Q: What does ML-DFT-r2SCAN give for CoRuPtGa [F-43m]?
A: The Drude plasma energy ħΩ_p is 4.8 eV.

Task: estimate the ML-DFT-r2SCAN result for Sc10YSr [Pmmm].
Answer: Drude plasma energy ħΩ_p 1.8 eV